Machine-learning estimates, not calculations

We ran ML-predicted r2SCAN+rVV10 on a body-centered cubic W(110)/orthorhombic LaAsTe(001) junction (remark: this method failed a lab check: work of separation) and found that its work of separation is 1.88 J/m².
We ran ML-predicted r2SCAN+rVV10 on P63/mmc Cd(10-10) on P6322 Ni3N(11-21) and found that its work of separation is 2.53 J/m².
When a cubic TiN(100)/cubic PtAl(100) junction is calculated with ML-predicted r2SCAN+rVV10, the work of separation is 1.72 J/m².
We ran ML-predicted r2SCAN+rVV10 on a hexagonal NbB2(10-11)/cubic NiAl(110) junction and found that its work of separation is 2.86 J/m².
We ran ML-predicted r2SCAN+rVV10 on an orthorhombic TiGe2(111)/rhombohedral ZrCl2(0001) junction (remark: this method failed a lab check: work of separation) and found that its work of separation is 0.27 J/m².
We ran ML-predicted r2SCAN+rVV10 on a hexagonal YB2(10-11)/rhombohedral LiPb(11-20) junction and found that its work of separation is 1.42 J/m².
When a monoclinic Pb2O3(100)/orthorhombic SrSnO3(001) junction is calculated with ML-predicted r2SCAN+rVV10, the work of separation is 1.04 J/m².
When TiN(001) on MoB2(01−12) (rhombohedral MoB2 structure) is calculated with ML-predicted r2SCAN+rVV10 (remark: this method has passed no lab check, and failed one on pairs that react), the work of separation is 2.09 J/m².
We ran ML-predicted r2SCAN+rVV10 on a rhombohedral NaScO2(0001)/cubic K2Se(110) junction and found that its work of separation is 0.79 J/m².
When Cmmm Ta5B6(010) on Pm-3m MgAg(100) is calculated with ML-predicted r2SCAN+rVV10, the work of separation is 3.34 J/m².
When a FeSi-type PdGa(100)/hexagonal HfB2(11-20) junction is calculated with ML-predicted r2SCAN+rVV10, the work of separation is 2.98 J/m².
We ran ML-predicted r2SCAN+rVV10 on I-42m V3S(110) on Pm-3m BaNbO3(110) and found that its work of separation is 1.69 J/m².
We ran ML-predicted r2SCAN+rVV10 on a cubic Ir(100)/cubic CdS(100) junction (remark: this method failed a lab check: work of separation) and found that its work of separation is 2.77 J/m².
We ran ML-predicted r2SCAN+rVV10 on Cu(111) on PbO(001) (litharge structure) (remark: this method failed a lab check: a work of adhesion's change between two substrates) and found that its work of separation is 0.77 J/m².
When a hexagonal Nd(0001)/tetragonal Hf2Ge(112) junction is calculated with ML-predicted r2SCAN+rVV10, the work of separation is 2.64 J/m².
We ran ML-predicted r2SCAN+rVV10 on a hexagonal TaB2(10-11)/orthorhombic Nb5B6(010) junction and found that its work of separation is 3.98 J/m².